{"compound": "AgMg15O16", "space_group": "P1", "system": "at 300 K", "method": "ML-r2SCAN", "isotopically pure lattice thermal conductivity [W/(m K)]": 11.2}
{"compound": "(011)-oriented LaSn₃Te₁₅Mo₃ surface", "space_group": "Pmmm", "method": "an ML model of the study of adsorption in HSE06 (starting from r²SCAN's structures)", "adsorption energy of O by HSE06 [eV]": 0.80}